Rough figures, taken from calculations and perturbed at random.

For a P–H defect pair (P_Te–H_i) in cubic CdTe (remark: the host may rearrange around P_Te(+1)), the approximate HSE06 hybrid DFT binding energy Eb for p-type limit, EF = Ev (positive = bound) is 1.40 eV.
We consider an Ag–Al defect pair (Ag_Zn–Al_Zn) in wurtzite ZnO, for which the approximate HSE06 hybrid DFT binding energy Eb for neutral defects (positive = bound) is about 1.81 eV.
The approximate HSE06 + spin-orbit coupling number for the hole barrier from Zn0.625Mg0.375S0.625Se0.375 into Hg0.375Zn0.625S0.75Se0.1875Te0.0625 of the Zn0.625Mg0.375S0.625Se0.375/Hg0.375Zn0.625S0.75Se0.1875Te0.0625 heterojunction on a (001) GaAs substrate is about -0.52 eV.
Using approximate r2SCAN+rVV10 with HSE06 band edges, we find that the electron barrier from PbSe into BPO4 for BPO4(100) (I-4) on PbSe(100) (Fm-3m) is 1.87 eV.
We report the approximate r2SCAN+rVV10 with HSE06 band edges electron barrier from ZnPS3 into PbO for monolayer PbO stacked on monolayer ZnPS3 as 1.79 eV.
Estimated dopant energy difference (Si0.5Ge0.5 interior minus Si interior) for Li in an interfacial interstitial site of the Si0.5Ge0.5/Si(110) heterostructure (1.19·10¹⁴ at./cm²) (remark: the alloy is an ordered stand-in) (approximate HSE06 hybrid DFT): about -0.14 eV.
Property: electron barrier from ZrS2 into WTeS; system: monolayer WTeS stacked on monolayer ZrS2; approximate r2SCAN+rVV10 with HSE06 band edges value: 0.9 eV.
The approximate r2SCAN+rVV10 with HSE06 band edges hole injection barrier for the Nb3B2(100) (P4/mbm)/ZnTe(110) (F-43m) contact (remark: this method failed a lab check: a barrier's change between two metals on one substrate) is about 1.05 eV.
The approximate r2SCAN with HSE06 band edges number for the electron injection barrier of the Zr5Pb3/β-Ga2O3(100) interface (remark: this method failed its lab check) is -0.11 eV.
Next is Co migration by the vacancy mechanism in Ir (Fm-3m, fcc, on Ir's site, paired with a vacancy of Ir), where approximate r2SCAN meta-GGA puts the 3D migration energy barrier Em at 1.85 eV.
For the In0.3125Al0.6875As/GaAs heterojunction on a (001) GaAs substrate, the approximate HSE06 + spin-orbit coupling electron barrier from In0.3125Al0.6875As into GaAs is about -0.33 eV.
For the electron barrier from GaTe into MgPSe3 for monolayer MgPSe3 stacked on monolayer GaTe, the approximate r2SCAN+rVV10 with HSE06 band edges value is 0.03 eV.
Note on monolayer antimonene stacked on monolayer HfS2 (remark: unreliable, as it has next to no gap; this method failed a lab check: barrier for holes): hole barrier from HfS2 into antimonene with approximate r2SCAN+rVV10 with HSE06 band edges is about -2.05 eV.
The Ec − ε(2+/+) for a Zn–vacancy defect pair (Zn_Ga–V_Ga) in beta-Ga2O3 (remark: Zn_Ga–v_Ga(+2) can rearrange into a lower defect; the host may rearrange around Zn_Ga–v_Ga(+2); Zn_Ga–v_Ga(+1) can rearrange into a lower defect; the host may rearrange around Zn_Ga–v_Ga(+1); Zn_Ga–v_Ga can rearrange into a lower defect), according to approximate HSE06 hybrid DFT, is about 3.52 eV.
For an O–O defect pair (O_C–O_C) in 3C-SiC, the approximate r2SCAN meta-GGA lowest calculated energy vs. the NN pair (charge +4, separation 4.36 Å) is about -0.58 eV.
For a Mg–Sc defect pair (Mg_Al–Sc_Al) in wurtzite AlN, approximate HSE06 hybrid DFT gives the binding energy Eb for neutral defects (positive = bound) as 0.0 eV.
